ML-r²SCAN+rVV10 with HSE06 band edges predicts that the trigonal Ho2O2Se(0001)/cubic MgAl2O4(110) heterojunction (remark: 4f levels left out) has a valence offset (film less substrate) of 2.72 eV.

ML-r²SCAN predicts that BaMgPtSn2 in I-4m2 has a plasma frequency of 4.08 eV.

ML-r²SCAN predicts that tetragonal LaMg2Zn4 in No. 139 has a shear modulus of 32.7 GPa.

ML-r²SCAN predicts that the rhombohedral AuGa2Pr(01-12) surface in No. 166 has a surface energy of 1.07 J/m2.

ML-r²SCAN gives the (110) facet of cubic potassium trifluorostannate(II) (KSnF3) in No. 198 an ionization energy of 5.81 eV.

ML-r²SCAN gives Se0.75As0.16P0.09 glass (remark: a learned potential made the glass) a static dielectric constant of 10.3.

ML-RPBE gives the monoclinic BiP2Pd8(110) surface in No. 12 an adsorption energy of O by RPBE of 1.34 eV.

ML-r²SCAN with HSE06 band edges predicts that Ge on P's site in MgP2 in P43212 (in the growth that favours it most) (remark: further charges may be stable) has a formation energy with Fermi level in mid gap of 1.33 eV.

ML-r²SCAN predicts that the (102) surface of BaH2 in Pnma has an ionization energy of 4.64 eV.

ML-r²SCAN gives monoclinic Nb3O14SbTi2 in No. 14 a mean electron mass of 1.22 m_e.

ML-r²SCAN gives Zr5CrNi2Se12 in P42/ncm a plasma frequency of 1.61 eV.

ML-r²SCAN+rVV10 with HSE06 band edges predicts that monolayer GeS on Au(111) (remark: this method failed a lab check) has an electron barrier of 1.27 eV.

ML-r²SCAN gives the monoclinic B2Fe5SiZr2(10-1) surface in No. 6 a work function of 3.86 eV.

ML-r²SCAN+rVV10 with HSE06 band edges gives single-layer Bi2Te3 supported on Pt(100) (remark: this method failed a lab check) an electron barrier of -0.44 eV.

ML-r²SCAN and r²SCAN+rVV10 gives Fr4Nd2W2S11 in P2 an electronic permittivity of 4.90.

ML-DD-RSH-CAM predicts that Li_Zn in spinel O4Sc2Zn (remark: further charges may be stable) has a transition level above valence band (0/-1) of 1.44 eV.